Estimates, from a fitted model

# ML-estimated electronic dielectric constant; ML-estimated formation enthalpy [eV/atom]; ML-estimated Debye temperature [K]; ML-estimated band gap [eV]
S0.1Se0.9Cl4: 4.0, -0.40, 147, 3.0
Cr7BiO12: 6.3, -2.18, 588, 2.3
Al0.64In0.13B0.2208Ga0.0092N: 4.4, -1.25, 786, 4.5
Ga0.95Sc0.05S: 6.3, -1.09, 259, 2.5
CsFe4As3: 10, -0.29, 247, 0.41
CaZn3Ti4O12: 5.4, -2.89, 613, 3.1
Ba6P4PdO18: 3.0, -2.95, 325, 2.5
K2Pt3S4: 6.2, -0.76, 143, 1.9
PN3F12: 1.9, -1.26, 172, 7.2
CoTaO4: 5.5, -2.32, 496, 2.2
NaTb2YbSe5: 6.6, -1.96, 208, 1.5
GdFeCl5: 3.4, -1.95, 215, 3.5
GaO: 3.9, -1.99, 375, 3.4
PrTaO4: 4.6, -3.52, 404, 4.4
In5IO7: 4.5, -1.77, 321, 2.7
Na0.5Co0.9Fe0.1O2: 5.5, -1.47, 418, 1.0
Al0.608In0.032Sm0.13Ga0.23N (P63mc): 4.8, -1.35, 634, 4.0
CdCS3 (R-3m): 5.2, -0.28, 235, 3.2
Al1.4Ga0.6Te3: 7.7, -0.64, 199, 1.4
Y0.1Hf0.9O1.9: 4.4, -3.87, 456, 5.8
K3Sm2Sb3P6S21: 5.5, -0.85, 219, 2.6
Cs6Ca2CuCl2O5: 3.1, -2.00, 184, 2.4
TmP0.55V0.45O4: 3.5, -3.25, 446, 4.0
Cd0.03Cl2Hg0.97: 3.5, -0.79, 116, 4.3
Yb3SrI11: 4.2, -1.59, 114, 2.7
NaHSe (P21/m): 3.4, -0.70, 205, 3.6
Tl3Ga7Se6Te6: 8, -0.55, 169, 1.6
NdCu4B3O10: 3.7, -2.03, 451, 2.5
AgNbSiO5: 4.2, -2.45, 403, 3.4
SrTb2ZrO6: 4.1, -3.74, 454, 5.1
CdAu2S4: 8, -0.23, 183, 1.5
Al2SnP4S14: 5.1, -0.57, 232, 2.6